At the ML-DFT-HSE06 level, the (0 0 1) facet of Li2VO2(AsO4) in C2/c (from the bulk band edges) shows an ionization energy of 8.74 eV. At the ML-DFT-r2SCAN level, SrPtF6 in P63 (at T = 300 K) shows a lattice thermal conductivity κ_pure of isotopically pure material of 1.08 W/m-K. According to ML-DFT-HSE06, Si3W2O12 in Pbcn has an estimated E_gap of 4.34 eV. At the ML-r2SCAN with HSE06 band edges level, P_As in TaRuAs in F-43m (remark: further charges may be stable) shows a (+1/0) thermodynamic transition level above the valence band edge of 0.16 eV. At the ML-DFT-r2SCAN level, the interchange of one La atom and one Ni atom in LaY2MnNi3Sn4 in P4/mmm (charge: 0) shows a defect formation energy E_form of a closely spaced antisite pair of 3.13 eV. At the ML-DFT-r2SCAN level, Ca6ZrO8 in Fm-3m shows a direction-averaged phonon thermal conductivity of the isotopically pure crystal at 300 K from the Boltzmann transport equation with r2SCAN of 7.8 W/m-K. At the ML-DFT-HSE06 level, Ca3C3Se in P1 shows an estimated E_gap of 1.57 eV. According to ML-r2SCAN+rVV10 with HSE06 band edges, the trigonal Ti6O(10-10)/cubic PbS(110) interface (remark: this method failed a lab check) has an electron Schottky barrier of -0.09 eV. At the ML-DFT-r2SCAN level, Ir at infinite dilution in Hf in P63/mmc shows a solution enthalpy referenced to the pure solute element of -0.38 eV. According to ML-HSE06 + SOC, In0.125Ga0.875As/In0.9375Ga0.0625As0.6875P0.3125 on InAs0.5P0.5(001) (remark: this method failed a lab check) has a valence-band edge of In0.125Ga0.875As above that of In0.9375Ga0.0625As0.6875P0.3125 of 0.31 eV. At the ML-r2SCAN with HSE06 band edges level, Zr3Ir deposited on Si(111), with segregated In (remark: this method failed a lab check) shows an electron Schottky barrier of 0.35 eV. At the ML-DFT-r2SCAN level, the (1 1 0) facet of W3Co2Pd2 in I4/mmm shows a workfunction of 4.90 eV. According to ML-r2SCAN+rVV10, the cubic MgPd(111)/hexagonal InN(0001)A interface (remark: this method failed a lab check) has a work of separation per unit area of 2.67 J/m2. At the ML-r2SCAN+rVV10 with HSE06 band edges level, ML h-BN/Pt(110) (remark: this method failed a lab check) shows an electron Schottky barrier of 2.89 eV. At the ML-r2SCAN+rVV10 level, amorphous Si76Hf24 oxynitride with 71% N (remark: a learned potential made the glass) shows a formation energy relative to the pure elements of -1.72 eV atom⁻¹. At the ML-r2SCAN+rVV10 level, melt-quenched amorphous Se-Ag-Si (32 at.% Ag and 10 at.% Si, balance Se) (remark: a learned potential made the glass) shows a Young modulus of 30.6 GPa. At the ML-HSE06 + SOC level, the ZnTe0.6875Se0.3125/AlAs interface, (110) orientation, at the in-plane lattice constant of GaAs (remark: this method failed a lab check) shows a conduction-band edge of AlAs above that of ZnSe0.3125Te0.6875 of -0.21 eV. According to ML-DFT-r2SCAN, the (010) surface of Y2Rh3In5 in Cmc21 has a workfunction of 3.97 eV. At the ML-r2SCAN+rVV10 level, amorphous Sn59Si25Zn16 oxide (remark: a learned potential made the glass) shows a Young modulus of 102 GPa. At the ML-HSE06 + SOC level, the Ga0.875Al0.125As/In0.0625Ga0.9375As0.625Sb0.375 interface, (001) orientation, at the in-plane lattice constant of GaAs (remark: this method failed a lab check) shows a valence-band edge of Al0.125Ga0.875As above that of In0.0625Ga0.9375As0.625Sb0.375 of -0.66 eV. At the ML-DFT-HSE06 level, Nb2TeSe3 in P3m1 shows an estimated E_gap of 0.00 eV. According to ML-DFT-r2SCAN, the (2 0 -1) facet of ScMo2O6 in P21/c has a workfunction of 5.09 eV. At the ML-HSE06 + SOC level, AlSb/InP on GaSb(001) (remark: this method failed a lab check) shows a valence-band edge of AlSb above that of InP of 0.44 eV. At the ML-DFT-r2SCAN level, Fe at infinite dilution in Pd shows a solution enthalpy referenced to the pure solute element of -0.81 eV. At the ML-DFT-r2SCAN level, Ti2Pd deposited on InAs(100) shows an interface energy per unit area of 0.04 J/m2. At the ML-r2SCAN+rVV10 level, Te6H3ONCl4 in P-1 shows a conduction-band effective mass of 0.80 m_0. At the ML-HSE06 with spin-orbit coupling where it matters, averaged at 300 K, over all directions level, Sr3Ge2As4 in P-1 shows an average hole effective mass (HSE06) of 0.74 m_0. At the ML model of the study of adsorption in HSE06+D4 (starting from r2SCAN's structures) level, the (1 0 0) facet of ZrNb5C6 in C2/m shows a CO adsorption energy (HSE06+D4) of -0.91 eV. According to ML-HSE06 + SOC, the ZnSe0.6875S0.3125/Ga0.125Al0.875Sb interface, (001) orientation, at the in-plane lattice constant of InP (remark: this method failed a lab check) has a valence-band edge of ZnS0.3125Se0.6875 above that of Al0.875Ga0.125Sb of -1.40 eV. At the ML-DFT-r2SCAN level, the (10-13) facet of La3Sn4Ge2 in P3m1 shows a surface energy γ of 0.68 J/m2. At the ML-DFT-r2SCAN level, the (0 1 0) facet of MgZnZr2O6 in C2/c (from the bulk band edges) shows an ionization energy of 6.85 eV. At the ML-r2SCAN+rVV10 level, Cs4Hf3Zr9ClO4 in Pm shows an enthalpy of formation of -1.25 eV atom⁻¹.